Formula, Space group, Case, Theory, Remark, Result
amorphous As63Al37 oxynitride with 37% N, -, -, ML-HSE, a learned potential made the glass, predicted band gap including tail states 3.49 eV
monoclinic Sb8S9(110) surface, P2/c, -, ML-r2SCAN+rVV10, -, VBM depth below vacuum 5.26 eV
Ta4MnSnO12, I-4, -, ML-r²SCAN, -, modulus of elasticity in shear 72 GPa
orthorhombic Er3O2F5, Pnma, -, ML-r²SCAN, -, high-frequency relative permittivity 2.97
amorphous gallium lanthanum titanium yttrium oxide (Ga0.65La0.19Ti0.09Y0.07O1.545), -, -, ML-r2SCAN+rVV10, a learned potential made the glass, dens. 5.32 g/cc
rhombohedral CaCN2 (calcium cyanamide), R-3c, -, ML-r²SCAN, -, electron effective mass 0.81 m0
W(110) [Im-3m] covered by Xe(110) [Fm-3m], -, -, ML-r2SCAN+rVV10, this method failed a lab check, ideal work of separation (W_sep) 0.26 J/m²
orthorhombic Ra3(BO3)2, Pnnm, -, ML-r²SCAN, -, electron effective mass 0.45 m0
orthorhombic GaP3N6, Fdd2, -, ML-r²SCAN, -, average linear thermal expansivity at T = 300 K 2.7 10⁻⁶/K
orthorhombic Y4GaSiAg2, Amm2, -, ML-r²SCAN, -, average linear thermal expansivity at T = 300 K 12.2 10⁻⁶/K
TiMgCu4, Cmmm, (131) surface, ML-r²SCAN, -, vacuum work function 4.30 eV
Sr5Ge3 contact on ZnO(10-10), -, -, ML-r2SCAN with HSE06 band edges, this method failed a lab check, Schottky barrier to the conduction band -0.19 eV
GaAs0.9375Sb0.0625/Si0.1875Ge0.8125 on Si(001), -, -, ML-HSE06 with spin–orbit coupling, this method failed a lab check, valence band offset ΔEv (positive if lower in Si0.1875Ge0.8125) -0.26 eV
"a-As-Te-Si-Se (22 at.% Te, 15 at.% Si and 5 at.% Se, balance As)", -, -, an ML model of a learned potential, -, dens. 4.48 g/cc
tetragonal CdZnSb2P4, I-4, -, ML-r²SCAN, without LO-TO splitting, highest-frequency Γ mode without LO–TO splitting 355 cm⁻¹
SrO(100) [Fm-3m] with a MoB2(01-12) [R-3m] overlayer, -, -, ML-r2SCAN+rVV10 with HSE06 band edges, this method failed a lab check, Schottky barrier to the conduction band 1.51 eV